Estimated by a model fitted to DFT

Task: estimate the ML-predicted r²SCAN+rVV10 result for wurtzite-type BeO(10−10) covered by RuAl(110) (remark: this method failed a lab check: a work of adhesion's change between two substrates).
Answer: interface separation energy 1.01 J/m2

Task: estimate the ML-predicted r²SCAN+rVV10 result for Cu3Au(111) on WSi2(101) (molybdenum disilicide structure) (remark: this method has passed no lab check, and failed one on pairs that react).
Answer: interface separation energy 3.07 J/m2

Task: estimate the ML-predicted r²SCAN+rVV10 result for the Co2MnGa(110) (Fm-3m)/PtCoO2(01-12) (R-3m) interface.
Answer: work of separation per unit area 2.89 J/m2

Q: What does ML-predicted r²SCAN+rVV10 give for Cd(0001) on V-ended V3Si(001) (A15 structure) (remark: this method has passed no lab check, and failed one on pairs that react)?
A: The interface separation energy is 2.25 J/m2.

Q: What does ML-predicted r²SCAN+rVV10 give for the Nb5Si3(110) (I4/mcm)/Ta5Si3(110) (I4/mcm) interface?
A: The work of separation per unit area is 6.02 J/m2.

Task: estimate the ML-predicted r²SCAN+rVV10 result for Pnma GdScO3(001) on Cmc21 HfGeTe4(010).
Answer: work of separation per unit area 0.3 J/m2

Q: What does ML-predicted r²SCAN+rVV10 give for Pnma ZrPtGe(001) on F-43m Li2AgSb(100) (remark: this method failed a lab check: work of separation)?
A: The work of separation per unit area is 2 J/m2.

Q: What does ML-predicted r²SCAN+rVV10 give for I4/mmm Ca2ZnN2(110) on R-3m MgCN2(01-12)?
A: The work of separation per unit area is 0.66 J/m2.

Task: estimate the ML-predicted r²SCAN+rVV10 result for P6/mmm YSi2(11-20) on Im-3m Li(110).
Answer: work of separation per unit area 1.51 J/m2

Q: What does ML-predicted r²SCAN+rVV10 give for the In(101) (I4/mmm)/ErMg(100) (Pm-3m) interface?
A: The work of separation per unit area is 2.29 J/m2.

Q: What does ML-predicted r²SCAN+rVV10 give for the Ti6O(0001) (P-31c)/In(110) (I4/mmm) interface?
A: The work of separation per unit area is 2.73 J/m2.

Task: estimate the ML-predicted r²SCAN+rVV10 result for the NaF(100) (Fm-3m)/Cu3TaSe4(110) (P-43m) interface.
Answer: work of separation per unit area 0.37 J/m2

Task: estimate the ML-predicted r²SCAN+rVV10 result for P63mc ZnO(0001)B on Pnma SrZnO2(001).
Answer: work of separation per unit area 1.81 J/m2

Q: What does ML-predicted r²SCAN+rVV10 give for P63/mmc Hf(0001) on P6422 TaSi2(10-10)?
A: The work of separation per unit area is 4.15 J/m2.

Task: estimate the ML-predicted r²SCAN+rVV10 result for the Mo2GaC(0001) (P6_3/mmc)/Ru5Si3(010) (Pbam) interface.
Answer: work of separation per unit area 5.27 J/m2

Task: estimate the ML-predicted r²SCAN+rVV10 result for the LuMg(100) (Pm-3m)/PtGe(001) (Pnma) interface.
Answer: work of separation per unit area 3.45 J/m2

Q: What does ML-predicted r²SCAN+rVV10 give for the Ni3S2(01-12) (R32)/Si(100) (Fd-3m) interface (remark: this method failed a lab check: work of separation)?
A: The work of separation per unit area is 2.76 J/m2.

Q: What does ML-predicted r²SCAN+rVV10 give for the Pt(111) (Fm-3m)/W(110) (Im-3m) interface?
A: The work of separation per unit area is 5.72 J/m2.

Q: What does ML-predicted r²SCAN+rVV10 give for the YSi(010) (Cmcm)/Nb4O5(201) (P4_2/nmc) interface?
A: The work of separation per unit area is 1.73 J/m2.

Task: estimate the ML-predicted r²SCAN+rVV10 result for C2/m Ni3Sn4(100) on Fd-3m ZrW2(100).
Answer: work of separation per unit area 4.25 J/m2

Task: estimate the ML-predicted r²SCAN+rVV10 result for the AuZn(110) (Pm-3m)/TaGe2(0001) (P6_222) interface.
Answer: work of separation per unit area 2.13 J/m2

Task: estimate the ML-predicted r²SCAN+rVV10 result for the ZnCl2(010) (Pna2_1)/MgF2(110) (P4_2/mnm) interface.
Answer: work of separation per unit area 0.63 J/m2

Q: What does ML-predicted r²SCAN+rVV10 give for the Ru(0001) (P6_3/mmc)/AlPO4(0001) (P3_121) interface (remark: this method failed a lab check: work of separation)?
A: The work of separation per unit area is 1.47 J/m2.

Q: What does ML-predicted r²SCAN+rVV10 give for the TiSi2(001) (Fddd)/BaNb4O6(100) (P4/mmm) interface?
A: The work of separation per unit area is 3.18 J/m2.

Q: What does ML-predicted r²SCAN+rVV10 give for the TiB(101) (Pnma)/ScAl3(110) (Pm-3m) interface?
A: The work of separation per unit area is 3.46 J/m2.

Task: estimate the ML-predicted r²SCAN+rVV10 result for the CuAl(10-1) (C2/m)/PdHg(101) (P4/mmm) interface.
Answer: work of separation per unit area 2.48 J/m2

Q: What does ML-predicted r²SCAN+rVV10 give for P6/mmm HfB2(10-11) on F-43m ZnS(110) (remark: this method failed a lab check: work of separation)?
A: The work of separation per unit area is 1.42 J/m2.

Q: What does ML-predicted r²SCAN+rVV10 give for Ru(0001) on N-ended TaN(10−12) (tungsten carbide structure) (remark: this method has passed no lab check, and failed one on pairs that react)?
A: The interface separation energy is 2.84 J/m2.

Q: What does ML-predicted r²SCAN+rVV10 give for Pnma LaYO3(110) on R3m InSe(0001)?
A: The work of separation per unit area is 0.28 J/m2.

Task: estimate the ML-predicted r²SCAN+rVV10 result for the Ti2AlN(0001) (P6_3/mmc)/SrMoO4(112) (I4_1/a) interface (remark: this method failed a lab check: work of separation).
Answer: work of separation per unit area 2.93 J/m2

Task: estimate the ML-predicted r²SCAN+rVV10 result for the LaCu2(10-10) (P6/mmm)/AgGaTe2(110) (I-42d) interface (remark: this method failed a lab check: work of separation).
Answer: work of separation per unit area 1.63 J/m2

Q: What does ML-predicted r²SCAN+rVV10 give for the NbSe2(0001) (P6_3/mmc)/ErMg(111) (Pm-3m) interface?
A: The work of separation per unit area is 2.78 J/m2.